Calculated results with some random noise added

approximate HSE06 predicts that Si on Hf's site next to Ti on Hf's site in monoclinic HfO2 (P21/c) has a complex binding energy (energy released on pairing) for neutral defects of -0.03 eV.